{"formula": "Co₃Te₄", "sg": "No. 176", "case": "(10-10) face", "xc": "ML-RPBE", "adsorption energy of OOH calculated with the RPBE functional [eV]": 3.91}
{"formula": "MnVGa4Fe2O12", "sg": "P63/mmc", "xc": "ML-PBEsol+U", "electronic contribution to the dielectric constant": 5.79}
{"formula": "a-C₅₅H₄₅ (at.%, ρ = 2.018 g/cm³)", "xc": "ML-r²SCAN+rVV10", "remark": "a learned potential made the glass", "formation energy per atom [eV per atom]": 0.17}
{"formula": "Cu₃As₂Au₃Se₅", "sg": "No. 160", "case": "(10-14) face", "xc": "an ML model of the study of adsorption in HSE06 (starting from r²SCAN's structures)", "energy of hydrogen adsorption with the Heyd–Scuseria–Ernzerhof (HSE06) functional [eV]": -0.29}
{"formula": "a-(HfO₂)₀.₈₁(SrO)₀.₁₉", "xc": "ML-r²SCAN with HSE06's shift", "remark": "a learned potential made the glass; this method failed a lab check", "predicted optical band gap (Tauc) [eV]": 5.54}
{"formula": "amorphous S81Sc19 oxide", "xc": "ML-DFT-r2SCAN", "remark": "a learned potential made the glass", "formation energy per atom [eV per atom]": -2.34}
{"formula": "SrMgF₄ (strontium magnesium fluoride)", "sg": "No. 36", "case": "S at the F position", "xc": "ML-r²SCAN with HSE06 band edges", "remark": "further charges may be stable", "(0/+) charge transition level above the VBM [eV]": 3.60}
{"formula": "a-Hf₀.₃₆Si₀.₃₃Bi₀.₃₁O₁.₁₂₃N₀.₄₈₁", "xc": "ML-DFT-r2SCAN", "remark": "a learned potential made the glass", "static dielectric constant": 17.8}
{"formula": "amorphous Zn56Hf44 oxide", "xc": "ML-r²SCAN+rVV10", "remark": "a learned potential made the glass", "formation energy per atom [eV per atom]": -2.70}
{"formula": "Ga in Al at 800 K", "xc": "ML-DFT-r2SCAN", "Gibbs free energy of grain boundary segregation [eV]": -0.24}
{"formula": "Tl₂OSe₂", "sg": "No. 14", "xc": "ML-DFT-r2SCAN", "hole effective mass mh* [m_e]": 0.96}
{"formula": "TaC (100)–monolayer GaSe interface", "xc": "ML-r²SCAN+rVV10", "work of adhesion W_adh for rigid separation [J/m²]": 0.61}
{"formula": "KAgY2Br8", "sg": "P21/m", "xc": "ML-DFT-HSE06", "predicted energy gap [eV]": 4.12}
{"formula": "a-Ta₀.₃₈Sc₀.₃₃Si₀.₂₉O₁.₃₂₆N₀.₄₆₆", "xc": "ML-DFT-HSE06", "remark": "a learned potential made the glass", "predicted E_gap (incl. tail states) [eV]": 3.77}
{"formula": "Ca₂Sn₄Te₆IrS₂", "sg": "No. 139", "xc": "ML-DFT-r2SCAN", "shear modulus of elasticity [GPa]": 24.5}
{"formula": "film of CuZn on ZnO (0001)", "xc": "ML-r²SCAN with HSE06 band edges", "remark": "this method failed a lab check", "electron Schottky barrier [eV]": 0.02}
{"formula": "Tl (thallium)", "sg": "No. 12", "case": "dilute Sr impurity", "xc": "ML-r²SCAN+rVV10", "solution energy relative to the elemental solute [eV]": -1.31}
{"formula": "trigonal Si₃N₄ (10-10)/Rb₂S₃ (100) junction", "xc": "ML-r²SCAN+rVV10 with HSE06 band edges", "valence band discontinuity ΔEv (positive if higher in Si₃N₄) [eV]": -1.38}
{"formula": "W₆₇Hf₃₃ metallic glass", "xc": "ML-DFT-r2SCAN", "remark": "a learned potential made the glass; the modulus is about 15% above a fully relaxed glass's", "Young modulus [GPa]": 156}
{"formula": "a-(TiO₂)₀.₉₄₂(La₂O₃)₀.₀₅₈", "xc": "ML-r²SCAN+rVV10", "remark": "a learned potential made the glass", "formation energy per atom [eV per atom]": -3.38}
{"formula": "GaSb/AlAs0.3125P0.6875 on GaAs(001)", "xc": "ML-HSE06 + SOC", "remark": "this method failed a lab check", "valence band discontinuity ΔEv (positive if higher in GaSb) [eV]": 1.90}
{"formula": "amorphous Mg₀.₉Al₀.₁O₁.₀₅/InAs heterojunction", "xc": "ML-r²SCAN with hybrid band edges", "remark": "a learned potential made the glass; this method failed a lab check", "conduction band offset (Mg₀.₉Al₀.₁O₁.₀₅ relative to InAs) [eV]": 2.93}
{"formula": "Cu₁₅Te₈", "sg": "No. 156", "case": "Cu_Te + Te_Cu antisite pair, charge: 0", "xc": "ML-DFT-r2SCAN", "energy cost of swapping two nearby atoms [eV]": 1.82}
{"formula": "NiAl₄Au₆", "sg": "No. 12", "xc": "ML-DFT-PBEsol", "bulk modulus B [GPa]": 137}
{"formula": "CaB₂S₄", "sg": "No. 66", "xc": "ML-r²SCAN and r²SCAN+rVV10", "electronic contribution to the dielectric constant": 5.13}
{"formula": "ordered Hf₀.₂₅Zr₀.₇₅", "sg": "No. 194", "xc": "ML-DFT-r2SCAN", "shear modulus of elasticity [GPa]": 48.8}
{"formula": "In₈Ga₃AlAs₁₂", "sg": "No. 1", "case": "(010) face", "xc": "ML-DFT-r2SCAN", "surface energy per unit area [J/m²]": 0.59}
{"formula": "CaYAlO₄ (CALYO)", "sg": "No. 157", "xc": "ML-DFT-r2SCAN", "remark": "without LO-TO splitting", "maximum zone-center phonon frequency (no LO-TO splitting) [1/cm]": 793}
{"formula": "RbHoSe₂ (10-11)/GaAs (111)B junction", "xc": "ML-r²SCAN+rVV10 with HSE06 band edges", "remark": "4f levels left out", "valence band discontinuity ΔEv (positive if higher in RbHoSe₂) [eV]": -1.32}
{"formula": "K₂CsCaCl₅", "sg": "No. 36", "xc": "ML-r²SCAN+rVV10", "me* [m_e]": 0.53}
{"formula": "GaN/In0.125Al0.375Ga0.5N on Al0.9375Ga0.0625N(0001)", "xc": "ML-HSE06 + SOC", "remark": "this method failed a lab check", "conduction band discontinuity ΔEc (positive if higher in In₀.₁₂₅Al₀.₃₇₅Ga₀.₅N) [eV]": -0.02}
{"formula": "Nb3V3Cu2Au", "sg": "Pmn21", "xc": "ML-DFT-r2SCAN", "bulk modulus B [GPa]": 171}